Task: estimate the ML-r²SCAN+rVV10 with HSE06 band edges result for an orthorhombic ZrGe(110)/orthorhombic Bi2TeO6(010) Schottky contact (remark: this method failed a lab check).
Answer: Φ_Bn 0.25 eV

Q: What does ML-r²SCAN+rVV10 with HSE06 band edges give for the interface between Pt(111) and diamond-structured C(111)?
A: The Φ_Bn is 3.94 eV.